Surrogate-model predictions

compound	space group	case	functional	remark	result
polar orthorhombic HfO2	-	Be at an interstitial site next to the F_O substitutional defect	ML-estimated HSE06	shallow levels aren't counted	CBM-referenced depth of ε(+1/-1) 0.94 eV
rock-salt MgO	-	interstitial Pt atoms, q = +2	ML-predicted HSE06	-	migration enthalpy 1.42 eV
wurtzite GaN	P63mc	Fe_Ga-K_i complex	estimated HSE06	-	neutral-state association energy 1.25 eV
rutile TiO2	P42/mnm	Si-on-O substitution next to interstitial Cu	ML-HSE06	shallow levels aren't counted	thermodynamic charge transition level (0/-1) from the valence band 3.11 eV
zinc-blende BAs	-	Se_As-Ti_B pair	ML-estimated HSE06	-	complex binding energy, Se_As(+1) + Ti_B(+1) → Se_As–Ti_B(+2) -0.29 eV
silicon	-	nearest-neighbour pair of N at an interstitial site and substitutional Pd on the Si site	surrogate HSE06	-	pair binding energy at total charge -1 1.5 eV
wurtzite AlN	-	Ag on Al's site next to Li on Al's site	estimated HSE06	shallow levels aren't counted	(-1/-2) level measured from the valence band maximum 1.75 eV
4H-SiC	-	Cl_C-O_C pair	ML-HSE06	shallow levels aren't counted	E(0/-1) − E_VBM 2.83 eV